Estimates, from a fitted model

# ML-estimated Young's modulus [GPa]; ML-estimated Debye temperature [K]; ML-estimated bulk modulus [gigapascals]; ML-estimated thermal conductivity [W/(m K)]; ML-estimated formation enthalpy [eV/at.]
Zr0.92Hf0.08C0.96 = 400, 680, 224, 29, -1.07